Estimated by a model fitted to DFT

* CdAs₂O₆(101̄0)/Sr₄As₂O(001) junction: estimated r2SCAN+rVV10 work of separation 1.5 J/m²
* AlN(101̄0)/monoclinic BiVO₄(110) junction: estimated r2SCAN+rVV10 work of separation 1.5 J/m²
* MoSi₂(001)/Li₂O(111) junction: estimated r2SCAN+rVV10 (remark: this method failed a lab check: work of separation) work of separation 0.5 J/m²
* CuPd(110)/Al-terminated Ti₂AlC(0001) (211 MAX type): estimated r2SCAN+rVV10 (remark: this method has passed no lab check, and failed one on pairs that react) work of separation 4 J/m²
* Fm-3m LaSb(100) on Fm-3m Al(100): estimated r2SCAN+rVV10 work of separation 1.1 J/m²
* FeGa₃(111)/PbCl₂(001) junction: estimated r2SCAN+rVV10 work of separation 0.7 J/m²
* FeNi(001)/CoSi(110) junction: estimated r2SCAN+rVV10 work of separation 4 J/m²
* Cr₂AlC(0001)/Mg₂NF(101) junction: estimated r2SCAN+rVV10 (remark: this method failed a lab check: work of separation) work of separation 1.3 J/m²
* Pd(111)/ZrSi(111) (FeB type): estimated r2SCAN+rVV10 (remark: this method has passed no lab check, and failed one on pairs that react) work of separation 4.1 J/m²
* Mo₃Te₄(101̄1)/CaPtO₃(001) junction: estimated r2SCAN+rVV10 (remark: this method failed a lab check: work of separation) work of separation 1 J/m²
* Im-3m Ta(110) on P63/mmc Ru(10-11): estimated r2SCAN+rVV10 work of separation 6.1 J/m²
* Pnma Co2Si(001) on P4132 Ta3Al2C(110): estimated r2SCAN+rVV10 work of separation 5 J/m²